README: all listed values are machine-learned estimates of what the stated method would give and should not be cited as calculations or measurements. Some random noise has been added.

For reference, the ML-predicted HSE06 pair binding energy for zinc-blende GaSb with H on the Sb sublattice sitting right next to F substituting for Sb (remark: all defects neutral) is 2.3 eV.
We report the ML-predicted HSE06 defect-pair binding energy for the nearest-neighbour pair of a single As atom replacing Se and one Cu atom in an interstitial position in zinc-blende ZnSe (remark: all defects neutral) as 2.35 eV.
Note on the complex formed when interstitial Ta joins a dopant-vacancy complex of composition Mg4V in Si: trapping energy (energy released when the neutral cluster binds one more neutral interstitial) with ML-predicted HSE06 is 2.7 eV.
In the case of substitutional C on the W site adjacent to an added Au atom on top of the layer in monolayer WSe2, the neutral-pair binding energy (positive when the pair is more stable than its separate neutral parts) from ML-predicted HSE06 is about 2.49 eV.
